Estimates for ideal, clean interfaces

| Compound | Theory | Remark | Work of separation [J/m²] |
|---|---|---|---|
| Cd(0001)/orthorhombic perovskite-type YAlO3(100) | ML-r2SCAN+rVV10 | this method failed a lab check: a work of adhesion's change between two substrates | 0.69 |
| TiAl(001) (P4/mmm)/CaF2(111) (Fm-3m) | ML-r2SCAN+rVV10 | this method failed a lab check: work of separation | 0.7 |
| Pm-3m PaIr3(110) on Fd-3m MgAl2O4(110) | ML-r2SCAN+rVV10 | this method failed a lab check: work of separation | 1.97 |
| Ba2NF(10-14) (R-3m)/ZnAs2(100) (P2_1/c) | ML-r2SCAN+rVV10 | - | 1.05 |
| TiRe(100) (Pm-3m)/RbNdS2(0001) (R-3m) | ML-r2SCAN+rVV10 | this method failed a lab check: work of separation | 0.48 |
| Cr(110)/Si3N4(0001) (β-silicon nitride type) | ML-r2SCAN+rVV10 | this method failed its lab check | 3.29 |
| Pm-3m LaCd(111) on Pm-3m Fe4N(111) | ML-r2SCAN+rVV10 | - | 2.87 |
| P6/mmm LaCu2(10-11) on P63/mmc WSe2(0001) | ML-r2SCAN+rVV10 | this method failed a lab check: work of separation | 0.89 |
| Pd(111) (Fm-3m)/InSb(110) (F-43m) | ML-r2SCAN+rVV10 | this method failed a lab check: work of separation | 2.27 |
| Fm-3m PaN(100) on P-3m1 Zr5Te6(11-20) | ML-r2SCAN+rVV10 | - | 2.07 |
| P-6m2 WC(10-11) on P-3m1 SnSe2(0001) | ML-r2SCAN+rVV10 | this method failed a lab check: work of separation | 2.49 |
| I41/a CaWO4(001) on C2221 Y3TaO7(010) | ML-r2SCAN+rVV10 | - | 1.16 |